Approximate values from a learned model for materials that may not exist (not simulated directly).

KZrSe2(111) slab (space group Pmma, #51) by ML-DFT (r2SCAN) → vacuum work function 2.7 eV
LaBiO2S (space group P21/m, #11) by ML-r²SCAN, quasi-harmonic to first order → average linear CTE at room temperature (r2SCAN) 9 ppm/K
FrInBr6Cl3 (space group C2/m, #12) by ML-r²SCAN+rVV10 → effective mass of electrons 7 mₑ
Ga0.25In0.75As–Ga0.9375In0.0625Sb heterointerface grown on InSb(110) by ML-HSE06 + spin-orbit coupling (remark: this method failed a lab check) → band offset CBM(second layer) − CBM(first layer) 0.8 eV
ZrMn2C2 (space group P4/nmm) by ML-DFT (r2SCAN) → ΔEf -0.3 eV per atom
amorphous Ba41Ta37Ti22 oxide by ML-r²SCAN+rVV10 (remark: a learned potential made the glass) → modulus of elasticity in tension 60 GPa
gold (space group P63/mmc, #194), dilute Hf dopant by ML-DFT (r2SCAN) → solution energy relative to the elemental solute -1.6 eV
amorphous W56Ti28Nb16 oxide by ML-r²SCAN with HSE06's shift (remark: a learned potential made the glass; this method failed a lab check) → estimated Tauc-plot optical bandgap 4.0 eV